Surrogate-model predictions

At the ML-predicted HSE06 hybrid DFT level, the complex formed by a Ni interstitial and a Li interstitial in baddeleyite-type HfO₂ shows a pairing energy (isolated defects minus complex) for neutral defects of 0.63 eV.